Calculated results with some random noise added

approximate HSE06 run on baddeleyite-type hafnium oxide, Li at an interstitial site paired with S on the O site (remark: S_O–Li_i(+5) may not be converged; a level of S_O–Li_i may be missing) finished: binding energy (positive if they attract) (S_O(+4) + Li_i(+1) → S_O–Li_i(+5)) = -0.78 eV